Estimated by a model fitted to DFT

crystal, method, remark, result
tetragonal Ti5Si4(100) deposited on hexagonal MgB2(10-10), estimated r2SCAN+rVV10, -, separation work 4.38 J/m^2
orthorhombic Y3Ge4(001) deposited on hexagonal GaS(0001), estimated r2SCAN+rVV10, this method failed a lab check: work of separation, separation work 0.64 J/m^2
orthorhombic Ca3SiO(001) deposited on cubic Ar(111), estimated r2SCAN+rVV10, -, separation work 0.18 J/m^2
cubic CaO(100) deposited on cubic KMgF3(110), estimated r2SCAN+rVV10, -, separation work 0.53 J/m^2
R-3m PtCoO2(01-12) on Pm-3m CoAl(111), estimated r2SCAN+rVV10, -, separation work 2.97 J/m^2
cubic MgPd(110) deposited on tetragonal Ti5Te4(100), estimated r2SCAN+rVV10, -, separation work 0.81 J/m^2
B2 TbMg(100) deposited on monoclinic TaTe2(20-1), estimated r2SCAN+rVV10, -, separation work 2.03 J/m^2
fcc Cu(111) deposited on tetragonal TiSb2(112), estimated r2SCAN+rVV10, -, separation work 2.15 J/m^2
P63/mmc Cd(0001) on I-42d CuPN2(100), estimated r2SCAN+rVV10, this method failed a lab check: work of separation, separation work 1.48 J/m^2
orthorhombic SrNbO3(100) deposited on L10 NbIr(100), estimated r2SCAN+rVV10, -, separation work 3.45 J/m^2
C15 ScNi2(100) deposited on cubic CdTe(110), estimated r2SCAN+rVV10, this method failed a lab check: work of separation, separation work 1.78 J/m^2
C15 NdMg2(111) deposited on rhombohedral B6P(0001), estimated r2SCAN+rVV10, this method failed a lab check: work of separation, separation work 3.3 J/m^2
antifluorite Ir2P(100) deposited on cubic TlBr(110), estimated r2SCAN+rVV10, this method failed a lab check: work of separation, separation work 1.29 J/m^2
NaTl-type LiGa(110) deposited on cubic LaNi2(111), estimated r2SCAN+rVV10, -, separation work 1.96 J/m^2
tetragonal WB(112) deposited on monoclinic Co2Al9(001), estimated r2SCAN+rVV10, -, separation work 3.62 J/m^2
P-3m1 PdTe2(0001) on I4/m Nb5Te4(100), estimated r2SCAN+rVV10, -, separation work 0.36 J/m^2
cubic SrZrO3(100) deposited on spinel ZnCr2O4(100), estimated r2SCAN+rVV10, -, separation work 2.15 J/m^2
TiAl(101) on a SiO2(001) (α-cristobalite structure) substrate, estimated r2SCAN+rVV10, this method failed a lab check: a work of adhesion's change between two substrates, ideal work of separation (W_sep) 2.42 J/m^2
Pm-3m TbZn(111) on R-3c AlF3(10-11), estimated r2SCAN+rVV10, this method failed a lab check: work of separation, separation work 1.68 J/m^2
P63/mmc NiSb(10-11) on P63/mmc WSe2(0001), estimated r2SCAN+rVV10, this method failed a lab check: work of separation, separation work 0.81 J/m^2
hexagonal Ru(10-11) deposited on rock-salt LuN(100), estimated r2SCAN+rVV10, this method failed a lab check: work of separation, separation work 2.25 J/m^2
tetragonal Ti4O5(001) deposited on cubic RuSi(100), estimated r2SCAN+rVV10, this method failed a lab check: work of separation, separation work 2.92 J/m^2
I4/mmm Gd2BiO2(001) on Fm-3m K2SnCl6(110), estimated r2SCAN+rVV10, this method failed a lab check: work of separation, separation work 2.23 J/m^2
wurtz-stannite AgCd2GaS4(100) deposited on rutile CoF2(100), estimated r2SCAN+rVV10, -, separation work 0.57 J/m^2
orthorhombic PdSi(101) deposited on hexagonal Ti2AlC(0001), estimated r2SCAN+rVV10, -, separation work 4.06 J/m^2
orthorhombic GeS(100) deposited on rhombohedral RbTmO2(0001), estimated r2SCAN+rVV10, -, separation work 0.3 J/m^2
cubic LaS(100) deposited on hexagonal C(0001), estimated r2SCAN+rVV10, -, separation work 0.52 J/m^2
Mg(0001) on a LaOBr(001) (matlockite type) substrate, estimated r2SCAN+rVV10, this method failed a lab check: a work of adhesion's change between two substrates, ideal work of separation (W_sep) 0.2 J/m^2
cubic LaSb(100) deposited on antifluorite Na2O(111), estimated r2SCAN+rVV10, this method failed a lab check: work of separation, separation work 0.58 J/m^2
C2/c Cu6Sn5(001) on P42/nmc HfO2(001), estimated r2SCAN+rVV10, this method failed a lab check: work of separation, separation work 0.78 J/m^2
rock-salt ThSe(100) deposited on rock-salt NdN(100), estimated r2SCAN+rVV10, this method failed a lab check: work of separation, separation work 0.94 J/m^2
tetragonal Tb2O2Te(102) deposited on rhombohedral RbNdO2(10-14), estimated r2SCAN+rVV10, -, separation work 0.88 J/m^2